These calculated values have been blurred a little, so none is exact

approximate HSE06 predicts that a Mg–Ge defect pair (Mg_Al–Ge_Al) in α-Al2O3 (remark: some electrons of Ge_Al–Mg_Al(-4) may be the host's own; some electrons of Ge_Al(-3) may be the host's own) has an association energy for (Ge_Al–Mg_Al)^4- formed from Ge_Al^3- + Mg_Al^- (energy cost of separating the pair) of -0.74 eV.
approximate HSE06 predicts that Ga on Zn's site next to N on O's site in InGaZnO4 in P2/m (an ordered alloy) has an association energy for (Ga_Zn–N_O)^+ formed from Ga_Zn^+ + N_O^0 (energy cost of separating the pair) of 0.12 eV.
approximate HSE06 predicts that N on O's site next to Ta on Hf's site in HfO2 in Pca21 has an association energy for (N_O–Ta_Hf)^- formed from N_O^- + Ta_Hf^0 (energy cost of separating the pair) of 0.29 eV.
approximate HSE06 gives a vacancy–O defect pair (V_N–O_N) in h-BN (remark: O_N–v_N can rearrange into a lower defect) an association energy for Fermi energy at the valence band edge (energy cost of separating the pair) of -1.37 eV.
approximate HSE06 gives B on Si's site next to Sc on Si's site in 4H-SiC in P63mc an association energy for (B_Si–Sc_Si)^0 formed from B_Si^0 + Sc_Si^0 (energy cost of separating the pair) of 0.53 eV.
approximate HSE06 predicts that Zr on La's site next to interstitial O in hexagonal La2O3 in P-3m1 (remark: the host may rearrange around Zr_La–O_i(-3)) has an association energy for (Zr_La–O_i)^3- formed from Zr_La^- + O_i^2- (energy cost of separating the pair) of 0.28 eV.